1. SnBF₅(1 1 0) (Immm): ML-DFT (r2SCAN) VBM depth below vacuum 7.88 eV
2. TiNbAl2Ge2 (Amm2), neutral Nb vacancy, Nb-rich: ML-DFT (r2SCAN) defect formation energy 2.71 eV
3. amorphous Al22Se41Te37: ML-r2SCAN+rVV10 (remark: a learned potential made the glass) gravimetric density 4.70 g/cm³
4. AlScTeO₆ (P321): ML-r2SCAN+rVV10 rigidity modulus 100 GPa
5. Cd₃AgF₈ (Cm): ML-DFT (r2SCAN) electron band mass 11.6 m_e
6. Cu₆Fe₃Zn₆Y₂Ca(112̄0) (P6/mmm): an ML model of the study of adsorption in HSE06+D4 (starting from r2SCAN's structures) HSE06+D4 adsorption energy of sulfur -2.87 eV
7. largely disordered W3Zr on amorphous HfO2: ML-DFT (r2SCAN) (remark: a learned potential made the glass; this method failed a lab check) EWF 3.71 eV
8. β-Ga₂O₃/β-Al₁.₅Ga₀.₅O₃ heterojunction grown on β-Al₀.₇₅In₀.₅Ga₀.₇₅O₃(2̄01): an ML model of a dielectric-dependent hybrid+SOC (remark: this method failed a lab check) valence-band offset (β-Ga₂O₃ minus β-Al₁.₅Ga₀.₅O₃) 0.35 eV
9. orthorhombic antiperovskite Ca₃SiO (Pnma), terbium replacing calcium, in the growth that favours it most: ML-r2SCAN with HSE06 band edges (remark: further charges may be stable) defect formation enthalpy with the Fermi energy at midgap 0.35 eV
10. CuHP₂O₆(1 1 0) (C2/c): an ML model of the study of adsorption in HSE06 (starting from r2SCAN's structures) CO adsorption energy (HSE06) -0.67 eV
11. V2Fe3Mo3O12F7 (Cc): ML-r2SCAN+U electron band mass 6.3 m_e
12. TaPrMg₂O₆ (P2₁/c): ML-DFT (r2SCAN) high-frequency dielectric constant ε∞ 4.10
13. LaHfSbO6 (P213): ML-DFT (r2SCAN) high-frequency dielectric constant ε∞ 3.88
14. Ni₄TiSr (F4̄3m): ML-DFT (r2SCAN) estimated Eg 0.00 eV
15. Sn₅Y₁₂S₂₈ (P1): ML-HSEsol (remark: without LO-TO splitting) ω_max(Γ) 399 cm⁻¹
16. Al₃Zr(1 0 4) (P4/nmm): ML-DFT (r2SCAN) work function Φ 4.19 eV